| Compound | Symmetry | Functional | Remark | Ionization potential (IP) [eV] |
|---|---|---|---|---|
| (100)-oriented BiCaLaO6Sr surface | No. 118 | ML-r²SCAN+rVV10 | - | 5.41 |
| (211)-oriented Ag5Mo4O16Tb surface | No. 88 | ML-r²SCAN | 4f levels left out | 6.38 |
| (10-14)-oriented Mg2SeTe surface | No. 166 | ML-r²SCAN+rVV10 | - | 4.82 |
| (011)-oriented InO6Sc3 surface | No. 58 | ML-r²SCAN | - | 6.29 |
| (021)-oriented AcO4V surface | No. 70 | ML-r²SCAN | - | 6.84 |
| (10-10)-oriented Al2Mg2S2Te3 surface | No. 164 | ML-r²SCAN+rVV10 | - | 5.61 |
| (11-20)-oriented C3O6Sc2 surface | No. 167 | ML-r²SCAN | - | 6.80 |
| (100)-oriented B6Ba2MgO12 surface | No. 1 | ML-r²SCAN | - | 5.94 |
| (001)-oriented Ag2GaInS4 surface | No. 82 | ML-r²SCAN | - | 5.77 |
| (331)-oriented AgCu3I4 surface | No. 215 | ML-r²SCAN | - | 5.18 |
| (0001)-oriented CdCl8In6 surface | No. 148 | ML-r²SCAN+rVV10 | - | 5.81 |
| (100)-oriented Ge2O7S surface | No. 5 | ML-r²SCAN | - | 8.67 |